Within ML-r²SCAN, orthorhombic Mg5Sc5AgSn6Ir [Immm, orthorhombic] is found to have a compression modulus of 71 GPa.

The neutral Vac_C defect in orthorhombic Ta3IrC4 [Immm, orthorhombic] (in the carbon-rich limit) was studied in ML-r²SCAN, where its energy of formation equals -0.04 eV.

monoclinic Li2Ta5Mn3Ir3Al2Ge3 [C2, monoclinic] was studied in ML-r²SCAN, where its estimated band-gap energy equals 0.65 eV.

monolayer GaSe on Ru(10-10) was studied in ML-r²SCAN+rVV10, where its unrelaxed separation energy per unit area equals 1.25 J m-2.

monoclinic BaCaNiN2 [C2/m, monoclinic] (calculated at 300 K) was studied in ML-r²SCAN, where its isotopically pure lattice thermal conductivity equals 5.1 W m⁻¹ K⁻¹.

tetragonal Ge4TiN4(310) [I4/m, tetragonal] was studied in ML-r²SCAN, where its surface formation energy equals 0.47 J m-2.

Within ML-r²SCAN, a-Si28.9Ga10.1O37.2N23.8 (remark: a learned potential made the glass) is found to have a dielectric constant κ (static) of 7.19.

Within ML-r²SCAN+rVV10 with HSE06 band edges, the F_Se defect in orthorhombic SrLaAgSe2S [Cmcm, orthorhombic] (at the chemical potential limit most favorable to the defect) (remark: further charges may be stable) is found to have a defect formation energy at mid-gap of 1.85 eV.